Crystal; Symmetry; System; Method; Remark; Result
glassy 38.9Al2O3·50SiO2·11.1CaO; -; -; ML-r2SCAN with HSE06's shift; "a learned potential made the glass; this method failed a lab check"; predicted optical band gap Eg from the Tauc plot 6.19 eV
HoPt2B; Pnma; -; ML-DFT-r2SCAN; -; B0 177 GPa
Nb3GaGeC; Pmm2, orthorhombic; -; ML-r2SCAN, quasi-harmonic to first order; -; r²SCAN orientation-averaged coefficient of linear thermal expansion at room temperature 7.2 ppm/°C
K2AcSbTe4; P2/m; Sb and Ac on each other's sites, charge: 0; ML-r2SCAN+rVV10; -; energy required to interchange two atoms on nearby lattice sites 0.00 eV
amorphous Nb0.9Hf0.1O2.1N0.23 on 4H-SiC; -; -; ML-r2SCAN with hybrid band edges; "a learned potential made the glass; this method failed a lab check"; conduction band discontinuity (Nb0.9Hf0.1O2.1N0.23 relative to 4H-SiC) -0.38 eV
Sr2CuO2Cl2 homobilayer; -; -; ML-r2SCAN+rVV10; this method failed a lab check; work of adhesion 0.332 J/m2
largely disordered Y3Pt on top of a-HfO2; -; -; ML-DFT-r2SCAN; "a learned potential made the glass; this method failed a lab check"; effective work function (EWF) 3.34 eV
Y5Mg5Hg6Os9W5; Cm, monoclinic; -; ML-DFT-r2SCAN; -; predicted E_gap 0.00 eV
TlAsO2; Ama2, orthorhombic; -; ML-DFT-HSE06; -; predicted E_gap 3.29 eV
Mg4Ta6Ti6Ge2C9; C2/m, monoclinic; (001) surface; ML-DFT-r2SCAN; -; energy of hydrogen adsorption with the regularized-restored SCAN (r²SCAN) functional -0.34 eV
SrRhCu2; R3m, rhombohedral; -; ML-DFT-r2SCAN; -; enthalpy of formation -0.15 eV/atom
ThP4O12; P-1, triclinic; -; ML-DFT-r2SCAN; without LO-TO splitting; top zone-centre optical mode 1352 1/cm
TiSiO4; F-43m; Al on Ti's site; ML-r2SCAN with HSE06 band edges; further charges may be stable; (0/1-) thermodynamic transition level above the valence band edge 2.07 eV
Ag3NbO4; Pmn2_1, orthorhombic; -; ML-DFT-r2SCAN; without LO-TO splitting; top zone-centre optical mode 807 1/cm
titanium dioxide (100) (P4_2/mnm)/bismuth selenide (0001) (R-3m); -; -; ML-r2SCAN+rVV10 with HSE06 band edges; -; Ev(TiO2) - Ev(Bi2Se3) -2.39 eV
Zn2SiO4; P4122; Zn migration by the vacancy mechanism, charge: 2, path: the easiest; ML-r2SCAN on a learned potential's paths; -; migration barrier 0.22 eV
Hg3As3AtS4Cl4; C2/c; -; ML-DFT-r2SCAN; -; enthalpy of formation -0.48 eV/atom
Li4Ca2MgSi2N6; C2/m, monoclinic; carbon substitutional on nitrogen; ML-r2SCAN with HSE06 band edges; further charges may be stable; (1+/0) thermodynamic transition level above the valence band edge 0.50 eV
ZnGa10O16; R3m, rhombohedral; (11-20) surface; ML-RPBE; -; H adsorption energy (RPBE) -0.26 eV
Ag3BiTe4; Imm2, orthorhombic; -; ML-DFT-r2SCAN; -; B0 44.0 GPa
SrMg2Sb2; P-3m1, trigonal; (01-11) surface; ML-r2SCAN+rVV10; -; E_vac − E_VBM 4.06 eV
a-Ti0.7Zn0.3O1.24N0.31/4H-SiC; -; -; ML-r2SCAN with hybrid band edges; "a learned potential made the glass; this method failed a lab check"; conduction band discontinuity (Ti0.7Zn0.3O1.24N0.31 relative to 4H-SiC) -0.60 eV
Ba6Tl8Pb3S6O12; Pnma, orthorhombic; -; ML-DFT-r2SCAN; -; B0 45.0 GPa
platinum(001)–lanthanum aluminate (10−14) interface; -; -; ML-r2SCAN+rVV10; this method failed a lab check; interfacial work of separation 1.52 J/m2
Zr2Pd contact to germanium(110); -; -; ML-r2SCAN with HSE06 band edges; this method failed a lab check; electron injection barrier 0.53 eV
SrCo2V2O8; I4_1/acd, tetragonal; -; ML-r2SCAN+U; -; modulus of rigidity (G) 48.6 GPa
amorphous Sn53Sb18Ca29; -; -; ML-r2SCAN with HSE06's shift; "a learned potential made the glass; this method failed a lab check"; predicted optical band gap Eg from the Tauc plot 0.96 eV
Mn4GeAs3; Pmm2, orthorhombic; -; ML-DFT-HSE06; -; predicted E_gap 0.00 eV
glassy 70SiO2·20MgO·10GeO2; -; -; ML-DFT-r2SCAN; a learned potential made the glass; static dielectric constant 5.14
Ti6OCl5; C2/m, monoclinic; neutral chlorine vacancy, Cl-rich; ML-DFT-r2SCAN; -; energy of formation 3.67 eV
Bi; R-3m, rhombohedral; dilute Mg solute; ML-r2SCAN+rVV10; -; solution energy E_sol (elemental solute reference) 0.38 eV
ordered Ba0.5Ca1.5Zn; P3m1, trigonal; -; ML-DFT-r2SCAN; -; plasma frequency 2.46 eV